Estimated by a model fitted to DFT

sapphire (Al2O3), S substituting for O next to Sn on the Al site by ML-predicted HSE06 → energy lowering upon pairing, S_O(0) + Sn_Al(-1) → S_O–Sn_Al(-1) 0.58 eV
α-quartz SiO2, B on Si's site next to Nb on Si's site by ML-HSE06 → binding energy associated with B_Si(-1) + Nb_Si(-1) → B_Si–Nb_Si(-2) -0.49 eV
rhombohedral LaAlO3, nearest-neighbour configuration of Sc at a site normally held by Al and a single P atom replacing La by surrogate HSE06 (remark: shallow levels aren't counted) → transition level below conduction band (-2/-3) 0.41 eV
monoclinic ZrO2, Ta-on-Zr substitution with substitutional Sn on the Zr site as its nearest neighbour by ML-HSE06 (remark: shallow levels aren't counted) → thermodynamic -1/-2 level above the valence band 4.92 eV
bixbyite Y2O3, C on O's site next to K on Y's site by estimated HSE06 (remark: shallow levels aren't counted) → transition level below conduction band (-1/-2) 1.73 eV
Ti (P63/mmc), O hopping via vacancies, hcp, on Ti's site, paired with a vacancy of Ti by ML-estimated r2SCAN → migration enthalpy 1.18 eV
4H-SiC (P63mc), one K atom in an interstitial position as a nearest neighbour of P at a site normally held by Si by estimated HSE06 → stabilization energy of the pair in P_Si(+1) + K_i(+1) + 2 e⁻ → P_Si–K_i(0) 0.26 eV
wurtzite GaN (P63mc), nearest-neighbour pair of the Cu_i defect and F occupying one N site by ML-predicted HSE06 → binding energy (positive if they attract) (F_N(+2) + Cu_i(+1) → F_N–Cu_i(+3)) -0.84 eV
C (Fd-3m), Hf migration by the vacancy mechanism, diamond-cubic, on C's site, paired with a vacancy of C, charge +2 by surrogate HSE06 → activation energy for migration 9.64 eV
litharge-type SnO, Sc in place of one Sn atom next to Ti replacing a Sn atom by ML-HSE06 (remark: shallow levels aren't counted) → transition level above valence band (+1/-1) 0.28 eV
HfZrO4 (Pc), Fe on Zr's site next to interstitial H, an ordered alloy by estimated HSE06 → E_B (neutral) 4.56 eV
α-CaF2, complex of boron at a calcium site and a Mn_Ca substitution by ML-HSE06 (remark: shallow levels aren't counted) → position of the +3/+2 level above the VBM 1.37 eV
zinc-blende GaP, S on P's site next to interstitial Cl by ML-predicted HSE06 (remark: shallow levels aren't counted) → thermodynamic charge transition level (+2/0) from the valence band 0.66 eV
Si-I, interstitial Cu next to interstitial Mn by ML-HSE06 (remark: shallow levels aren't counted) → ε(+2/+1) above the valence band maximum 0.52 eV
β-Si3N4, single Be interstitial as a nearest neighbour of Sb occupying one Si site by ML-predicted HSE06 → energy lowering upon pairing, Sb_Si(-1) + Be_i(0) → Sb_Si–Be_i(-1) 1.7 eV
rutile GeO2, Ca on Ge's site next to a vacancy of Ge by ML-HSE06 → charge-neutral pair binding energy 2.66 eV